Machine-learning estimates for real and hypothetical materials (not simulated directly)

At the ML-r²SCAN+rVV10 level, the (30-31) facet of Mn2PoSb in P-6m2, #187 shows a workfunction of 4.4 eV. According to ML-r²SCAN+rVV10, a-SiO2–Al2O3 (98 mol% SiO2, 2 mol% Al2O3) (remark: a learned potential made the glass) has a density of 2.2 g/cm³. According to ML-DFT (r2SCAN), C2GeSbV4 in Cmmm, #65 has a resistivity ρ at 300 K of 44 micro-ohm cm. At the ML-DFT (r2SCAN) level, the (010) facet of C16PtSi15 in Cm, #8 shows a surface energy per unit area of 2.5 J/m².